Mn6ZnNi4Rh2Au [C2/m, no. 12]; ML-DFT (r2SCAN); enthalpy of formation: -0.30 eV/atom
RbNS2O4F2(001) [P2_1/c, no. 14], from the bulk band edges; ML-DFT (r2SCAN); ionization potential (IP): 8.07 eV
amorphous Co35Al25Zr24Hf16 oxide; ML-r2SCAN with HSE06's shift (remark: a learned potential made the glass; this method failed a lab check); estimated optical band gap (Tauc): 4.43 eV
La3Ag4Si4 [Immm, no. 71]; ML-DFT (r2SCAN); enthalpy of formation: -0.55 eV/atom
P-6m2 LiPd(10-10) on Fm-3m KCl(100); ML-r2SCAN+rVV10 with HSE06 band edges (remark: this method failed a lab check); electron barrier height: 2.02 eV
In7Cu8Ni2Pd8 [P1, no. 1]; ML-DFT (r2SCAN); bulk modulus B: 143 GPa
Heusler Ni2VAl, neutral Va_V defect, at the V-rich extreme; ML-DFT (r2SCAN); defect formation energy: 1.37 eV
K9Sc6MnBi7Se25 [P2_1, no. 4]; ML-r2SCAN+rVV10; hole effective mass: 4.2 m0
ML TiS3/TaC (100) interface; ML-r2SCAN+rVV10; unrelaxed interfacial cleavage energy: 0.99 J m⁻²
NiSn2Te3 [P-3m1, no. 164], neutral Va_Ni defect, at the Ni-rich extreme; ML-DFT (r2SCAN); defect formation energy: 0.62 eV
Y2Cu3Ge [R-3m], (01-12) surface; an ML model of the study of adsorption in HSE06+D4 (starting from r2SCAN+rVV10's structures); ΔE_ads of S (HSE06-D4): -3.40 eV
AcBr2F [R3m, no. 160]; ML-r2SCAN+rVV10; bulk modulus B: 27.3 GPa
C18H18N4O8S2Cd [P-1, no. 2]; ML-r2SCAN+rVV10; enthalpy of formation: -0.33 eV/atom
Hf3AlC2 [P63/mmc], neutral Hf vacancy, Hf-rich; ML-DFT (r2SCAN); defect formation energy: 5.61 eV
SbCu on amorphous ZrO2; ML-DFT (r2SCAN) (remark: a learned potential made the glass); work of separation with slabs frozen at the interface geometry: 0.26 J m⁻²
CuZn (110)/Mg2SiO4 (100); ML-r2SCAN+rVV10 (remark: this method failed a lab check); interfacial work of separation: 0.88 J m⁻²
YRh2/O-terminated diamond (001) interface; ML-r2SCAN with HSE06 band edges (remark: this method failed a lab check); electron barrier height: 4.05 eV
TiO2(110) [I-42d, no. 122], from the bulk band edges; ML-hybrid DFT (HSE06); ionization potential (IP): 9.63 eV
Na2SrU2O7 [I4/mmm, no. 139]; ML-hybrid DFT (HSE06); estimated E_g: 3.76 eV
GeSn17C18 [Cm]; ML-HSE06+D3; estimated E_g: 1.28 eV
CsHfAsS [P21/m], (001) surface, from the bulk band edges; ML-hybrid DFT (HSE06); ionization potential (IP): 1.72 eV
Ir17Se15(110) [Pm-3m, no. 221]; ML-RPBE; nitrogen adsorption energy calculated with the RPBE functional: 0.39 eV
In0.375Al0.1875Ga0.4375As0.5625Sb0.4375/InP heterojunction grown on InP(110); ML-HSE06 + SOC (remark: this method failed a lab check); electron barrier from In0.375Al0.1875Ga0.4375As0.5625Sb0.4375 into InP: -0.22 eV
K5AmO6 [C2/m, no. 12]; ML-DFT (r2SCAN); estimated E_g: 1.13 eV
glassy Ge5Sb24Se71; ML-DFT (r2SCAN) (remark: a learned potential made the glass); static dielectric constant: 18.9
La3PaO7 [Cmcm, no. 63]; ML-hybrid DFT (HSE06); estimated E_g: 5.02 eV
glassy Ti0.45Sr0.32B0.18Mg0.05O0.738N0.535; ML-r2SCAN+rVV10 (remark: a learned potential made the glass); formation energy per atom (E_form): -2.41 eV/atom
Ru2B3/4H-SiC (0001) interface; ML-r2SCAN with HSE06 band edges (remark: this method failed a lab check); electron barrier height: 1.36 eV
ordered Al0.5Ga0.5Se [P4/mmm, no. 123]; ML-hybrid DFT (HSE06); estimated E_g: 0.00 eV
ML α-In2Se3 (octahedral In down)/TiN (100) interface; ML-r2SCAN+rVV10; unrelaxed interfacial cleavage energy: 1.04 J m⁻²
ordered ZrGe0.75Si0.25(100) [Pmm2, no. 25]; ML-DFT (r2SCAN); surface formation energy: 1.57 J m⁻²
glassy 96.4SiO2·3.6La2O3; ML-hybrid DFT (HSE06) (remark: a learned potential made the glass); estimated gap with tail states: 6.15 eV